{"formula": "In0.1875Al0.8125As/Zn0.875Mg0.125S0.0625Se0.9375 on In0.1875Al0.8125As(110)", "xc": "ML-HSE06+SOC", "remark": "this method failed a lab check", "VBO (In0.1875Al0.8125As relative to Zn0.875Mg0.125S0.0625Se0.9375) [eV]": 0.71}
{"formula": "In0.1875Ga0.8125As0.5625Sb0.4375/Al0.625Ga0.375As0.375Sb0.625 heterojunction grown on InP(001)", "xc": "ML-HSE06+SOC", "remark": "this method failed a lab check", "VBO (In0.1875Ga0.8125As0.5625Sb0.4375 relative to Al0.625Ga0.375As0.375Sb0.625) [eV]": 0.15}
{"formula": "In0.4375Ga0.5625As0.4375Sb0.5625/GaAs1−xSbx (x = 0.4375) heterojunction grown on InP0.75Sb0.25(001)", "xc": "ML-HSE06+SOC", "remark": "this method failed a lab check", "VBO (In0.4375Ga0.5625As0.4375Sb0.5625 relative to GaAs0.5625Sb0.4375) [eV]": 0.00}
{"formula": "In0.375Al0.625As0.625Sb0.375/In0.25Al0.75As0.8125Sb0.1875 heterojunction grown on In0.875Al0.125P(110)", "xc": "ML-HSE06+SOC", "remark": "this method failed a lab check", "VBO (In0.375Al0.625As0.625Sb0.375 relative to In0.25Al0.75As0.8125Sb0.1875) [eV]": 0.39}
{"formula": "Ge1−xSnx (x = 0.0625)/In0.125Ga0.875As0.75Sb0.25 heterojunction grown on GaAs(001)", "xc": "ML-HSE06+SOC", "remark": "this method failed a lab check", "VBO (Ge0.9375Sn0.0625 relative to In0.125Ga0.875As0.75Sb0.25) [eV]": 0.28}
{"formula": "GaAs1−xSbx (x = 0.8125)/GaSb heterojunction grown on GaAs0.5625P0.4375(001)", "xc": "ML-HSE06+SOC", "remark": "this method failed a lab check", "VBO (GaAs0.1875Sb0.8125 relative to GaSb) [eV]": -0.15}
{"formula": "Ge/CdxMg1−xS (x = 0.625) heterojunction grown on GaAs(001)", "xc": "ML-HSE06+SOC", "remark": "this method failed a lab check", "VBO (Ge relative to Cd0.625Mg0.375S) [eV]": 2.22}
{"formula": "Zn0.625Mg0.375S0.875Te0.125/In0.625Ga0.375As0.0625P0.9375 heterojunction grown on Ge(110)", "xc": "ML-HSE06+SOC", "remark": "this method failed a lab check", "VBO (Zn0.625Mg0.375S0.875Te0.125 relative to In0.625Ga0.375As0.0625P0.9375) [eV]": -0.89}
{"formula": "In0.5Ga0.5As0.5P0.5/GaAs1−xPx (x = 0.6875) heterojunction grown on AlAs0.4375P0.5625(001)", "xc": "ML-HSE06+SOC", "remark": "this method failed a lab check", "VBO (In0.5Ga0.5As0.5P0.5 relative to GaAs0.3125P0.6875) [eV]": 0.26}
{"formula": "In0.3125Ga0.6875As0.75P0.25/Si1−xGex (x = 0.8125) heterojunction grown on GaAs0.9375P0.0625(001)", "xc": "ML-HSE06+SOC", "remark": "this method failed a lab check", "VBO (In0.3125Ga0.6875As0.75P0.25 relative to Si0.1875Ge0.8125) [eV]": -0.39}
{"formula": "CdS/CdSe heterojunction grown on MgS0.5Se0.5(110)", "xc": "ML-HSE06+SOC", "remark": "this method failed a lab check", "VBO (CdS relative to CdSe) [eV]": -0.75}
{"formula": "In0.5625Al0.4375As0.5Sb0.5/In0.9375Al0.0625P0.625Sb0.375 heterojunction grown on GaSb(001)", "xc": "ML-HSE06+SOC", "remark": "this method failed a lab check", "VBO (In0.5625Al0.4375As0.5Sb0.5 relative to In0.9375Al0.0625P0.625Sb0.375) [eV]": 0.01}